{"compound": "MgMoO4", "space_group": "C2/m", "system": "interstitial H", "method": "ML-DD-RSH-CAM", "remark": "further charges may be stable", "transition level above valence band (+1/0) [eV]": 4.69}
{"compound": "HgZn3Se4", "space_group": "Pmn21", "system": "Co on Zn's site", "method": "ML-r2SCAN+rVV10 with HSE06 band edges", "remark": "further charges may be stable", "transition level above valence band (+1/0) [eV]": 0.04}
{"compound": "Tl2SiS4", "space_group": "P-1, no. 2", "system": "Cl_S", "method": "ML-r2SCAN+rVV10 with HSE06 band edges", "remark": "further charges may be stable", "transition level above valence band (+1/0) [eV]": 2.09}
{"compound": "calcium magnesium arsenide (CaMg5As4)", "space_group": "P-3m1, no. 164", "system": "V_As", "method": "ML-DD-RSH-CAM", "remark": "further charges may be stable", "transition level above valence band (+1/0) [eV]": 1.67}
{"compound": "LiTaAlWN5", "space_group": "C2, no. 5", "system": "Pr_Li", "method": "ML-r2SCAN with HSE06 band edges", "remark": "further charges may be stable; 4f levels left out", "transition level above valence band (+1/0) [eV]": 2.32}
{"compound": "indium gallium nitride (InGaN2)", "space_group": "I-42d, no. 122", "system": "O_N", "method": "ML-HSE06", "remark": "further charges may be stable", "transition level above valence band (+1/0) [eV]": 1.50}
{"compound": "barium gallium oxide (Ba2GaO3)", "space_group": "Cmc21, no. 36", "system": "Ba_i", "method": "ML-HSE06", "remark": "further charges may be stable", "transition level above valence band (+1/0) [eV]": 1.86}
{"compound": "magnesium tantalum oxide (MgTa2O6)", "space_group": "P42/mnm, no. 136", "system": "Ge_Mg", "method": "ML-r2SCAN with HSE06 band edges", "remark": "further charges may be stable", "transition level above valence band (+1/0) [eV]": 3.51}